{"compound": "Hf-Co-Rh-Bi compound Hf2CoRhBi2", "space_group": "Pm", "system": "(10-1) surface plane, from the bulk band edges", "method": "ML-HSE06", "ionization potential [eV]": 4.11}
{"compound": "chromium tin fluoride (CrSn2F11)", "space_group": "Iba2", "system": "(110) surface plane, from the bulk band edges", "method": "ML-HSE06", "ionization potential [eV]": 10.90}
{"compound": "barium bismuth niobium oxide (Ba2BiNbO6)", "space_group": "C2/m", "system": "(111) surface plane, from the bulk band edges", "method": "ML-HSE06", "ionization potential [eV]": 5.40}
{"compound": "Ba7Nb(BO3)6 (3-2-12) surface", "space_group": "R-3", "system": "from the bulk band edges", "method": "ML-HSE06", "ionization potential [eV]": 3.35}
{"compound": "C12H8Cl2RhN4 (010) surface", "space_group": "Pnnm", "system": "from the bulk band edges", "method": "ML-r²SCAN+rVV10", "ionization potential [eV]": 5.82}
{"compound": "Zr2Sc4Ag4S9O3 (100) surface", "space_group": "P-1", "system": "from the bulk band edges", "method": "ML-HSE06", "ionization potential [eV]": 5.99}
{"compound": "tin molybdenum oxide (SnMo2O4)", "space_group": "Fd-3m", "system": "(111) surface plane, from the bulk band edges", "method": "ML-HSE06", "ionization potential [eV]": 4.21}
{"compound": "strontium magnesium indium oxide (SrMgIn2O5)", "space_group": "Pbam", "system": "(021) surface plane, from the bulk band edges", "method": "ML-HSE06", "ionization potential [eV]": 6.35}